Surrogate-model predictions

compound	symmetry	system	functional	remark	result
NiSi2	Fm-3m	O_Ni–V_Ni complex, fluorite-type	ML-estimated r2SCAN	-	migration energy 2.87 eV
SiGe	-	Cu(i) in charge state -1, ordered zinc-blende	ML-predicted HSE06	-	activation energy for migration 0.69 eV
wurtzite GaN	P63mc	nearest-neighbor pair of P at a Ga site and substitutional Li on the Ga sublattice	surrogate HSE06	-	binding energy (positive if they attract) (Fermi level at the valence band's top) 0.83 eV
θ-Al2O3	C2/m	lithium substituting for aluminum paired with a missing aluminum atom	surrogate HSE06	shallow levels aren't counted	-4/-5 thermodynamic level (from VBM) 3.27 eV
HfO2	Pca21	Li atom at an interstitial site beside an O vacancy	ML-estimated HSE06	shallow levels aren't counted	transition level above valence band (-1/-3) 5.78 eV
anatase TiO₂	No. 141	defect pair of vanadium in an interstitial position and the Ti self-interstitial	ML-estimated HSE06	shallow levels aren't counted	transition level above valence band (+4/+3) 3.08 eV
α-quartz SiO2	-	complex of As substituting for Si and substitutional Ca on the Si sublattice	estimated HSE06	-	binding energy (Fermi level at the conduction band's bottom) -1.19 eV
diamond cubic Si	-	Na_i-Na_i pair	ML-estimated HSE06	-	binding energy of the 0 complex -0.03 eV
MgO	Fm-3m	migration of interstitial Be, rock-salt, charge 0	ML-estimated r2SCAN	-	diffusion barrier 1.78 eV
zircon (ZrSiO4)	-	first-neighbour pair formed by a single Ti atom replacing Zr and Cl on the O sublattice	surrogate HSE06	shallow levels aren't counted	transition level below conduction band (0/-1) 0.88 eV
4H-SiC	P63mc	Be_Si-Pt_C pair	ML-predicted HSE06	shallow levels aren't counted	CBM-referenced depth of ε(-1/-2) 0.48 eV
Si3N4	P63/m	C on N moving with a neighbouring V_N in charge state 0, β-phase	ML-estimated r2SCAN	-	kinetic barrier to long-range diffusion 5 eV
wurtzite BeO	-	P_O-P_O pair	ML-predicted HSE06	-	energy lowering upon pairing, P_O(+1) + P_O(+2) → P_O–P_O(+3) 2.1 eV
bixbyite Y2O3	-	complex of a single Zn atom replacing Y and the Y monovacancy at nearest-neighbour separation	estimated HSE06	-	neutral complex dissociation energy 1.36 eV
cubic AlAs	-	nearest-neighbor pair of interstitial Fe and a Cl_i interstitial	surrogate HSE06	shallow levels aren't counted	ε(0/-1) above the valence band maximum 1.42 eV
HfZrO4	Pc	Hf_Zr-Cr_i complex, an ordered alloy	ML-predicted HSE06	-	binding energy of the pair in charge state +3 0.16 eV
wurtzite AlN	-	Ti atom at an interstitial site in charge state 0	ML-r2SCAN	-	kinetic barrier to long-range diffusion 2.1 eV
diamond	-	nitrogen substituting for carbon paired with ruthenium in place of one carbon atom	surrogate HSE06	-	binding energy (positive if they attract) (N_C(-1) + Ru_C(-1) → N_C–Ru_C(-2)) 2.76 eV
rhombohedral perovskite LaAlO3	-	interstitial hydrogen beside substitutional iron on the lanthanum sublattice	ML-predicted HSE06	-	E_B (neutral) 3.84 eV
zinc-blende InP	-	nearest-neighbour pair of interstitial Be and B at a site normally held by In	estimated HSE06	-	binding energy (positive if they attract) (Fermi level at the valence band's top) 0.45 eV
YOF	R-3m	interstitial S carrying total charge -2, rhombohedral	ML-estimated HSE06	-	energy barrier for diffusion (excluding formation) 1.86 eV
bixbyite In2O3	-	Cl at an O site beside C on the O site	ML-HSE06	shallow levels aren't counted	+5/+3 level relative to the VBM 1.88 eV
InGaZnO4	P2/m	nearest-neighbour configuration of P substituting for O and substitutional Mg on the In site, an ordered alloy	ML-predicted HSE06	shallow levels aren't counted	location of ε(+4/+2) above the valence band edge 1.53 eV
bulk 2H-MoS2	-	N on S's site next to a vacancy of Mo	ML-HSE06	-	energy lowering upon pairing, N_S(-1) + v_Mo(-1) → N_S–v_Mo(-2) -0.14 eV